Approximate values: calculated results with some random noise added.

We consider N on O's site next to Si on Zr's site in monoclinic ZrO2 (P21/c), for which the approximate DFT-HSE06 E_bind (neutral defects, isolated defects minus complex) is 1.29 eV.
If approximate DFT-r2SCAN is used for phosphorus on the tellurium site next to a missing cadmium atom in zinc-blende CdTe (remark: the host may rearrange around P_Te–v_Cd(+1); P_Te–v_Cd can rearrange into a lower defect), the resulting metastable E(+2/+1) - E_VBM is about 0.1 eV.
Entry for iron substituted for aluminum or gallium at the interface between Al0.25Ga0.75N and the GaN(0001) substrate (2.85×10¹⁴ cm⁻²): approximate DFT-r2SCAN energy on the Ga site in the fifth atomic layer of GaN relative to the main interface site = about 0.01 eV.
Approximate r²SCAN (VASP, relaxed, k points: 4) electron SBH shift for C in a void of the film (site 1, with no as neighbours) at a contact of amorphous Ti0.33Si0.67 on Si, sample 4: about 0.2 eV.
Approximate DFT-r2SCAN | nitrogen on the selenium site next to a missing zinc atom in zinc-blende ZnSe (F-43m) (remark: N_Se–v_Zn can rearrange into a lower defect) | metastable E(−1/−2) - E_VBM | 0.63 eV
